Machine-learning estimates, not calculations

With ML-predicted r²SCAN+rVV10, we obtain for BaCu2O2(001) [I41/amd]/CeO2(110) [Fm-3m] a work of separation of 1.3 J/m².
Calculations on ThTe(100) [Pm-3m]/InGaSb2(001) [P-4m2] [zincblende (100)] with ML-predicted r²SCAN+rVV10 (remark: this method failed a lab check: work of separation) yield a work of separation of 2.5 J/m².
With ML-predicted r²SCAN+rVV10, we obtain for I4/mmm Pt2Si(100) on Pnma Li3PO4(101) (remark: this method failed a lab check: work of separation) a work of separation of 0.7 J/m².
Calculations on ZrO2(100) [Pca21]/Ba4Sb2O(001) [I4/mmm] with ML-predicted r²SCAN+rVV10 yield a work of separation of 1 J/m².
Calculations on Pnma Ru4Si3(001) on Pnma LaBO3(100) with ML-predicted r²SCAN+rVV10 (remark: this method failed a lab check: work of separation) yield a work of separation of 1.3 J/m².
Calculations on Cs(110) [Im-3m]/NbAs(101) [I41md] with ML-predicted r²SCAN+rVV10 yield a work of separation of 1.3 J/m².
Calculations on Pnma BaCl2(100) on P41212 TeO2(101) with ML-predicted r²SCAN+rVV10 yield a work of separation of 0.5 J/m².
Calculations on VNi3(101) [I4/mmm]/ZrMo2(110) [Fd-3m] with ML-predicted r²SCAN+rVV10 yield a work of separation of 5.3 J/m².
With ML-predicted r²SCAN+rVV10, we obtain for Fm-3m Au(111) on P4/nmm HfSiS(001) a work of separation of 0.8 J/m².
With ML-predicted r²SCAN+rVV10, we obtain for Lu2WO6(001) [P2/c]/Sr2B2O5(001) [P21/c] a work of separation of 2.2 J/m².
Calculations on PtSe2(0001) [P-3m1]/TaC(100) [Fm-3m] with ML-predicted r²SCAN+rVV10 yield a work of separation of 1.1 J/m².
Calculations on Pnma GeSe(100) on Pnma GeS(100) with ML-predicted r²SCAN+rVV10 yield a work of separation of 0.5 J/m².
With ML-predicted r²SCAN+rVV10, we obtain for Fd-3m Ti2C(100) on Pmmn TaNi3(010) a work of separation of 5.1 J/m².
With ML-predicted r²SCAN+rVV10, we obtain for BaMg2As2(0001) [P-3m1]/K2Se(111) [Fm-3m] a work of separation of 0.5 J/m².
With ML-predicted r²SCAN+rVV10, we obtain for YbSi2(11-21) [P6/mmm]/Bi2O2Se(101) [I4/mmm] (remark: this method failed a lab check: work of separation) a work of separation of 1.3 J/m².
With ML-predicted r²SCAN+rVV10, we obtain for NiSi2(110) [Fm-3m]/MoP(10-10) [P-6m2] a work of separation of 1.8 J/m².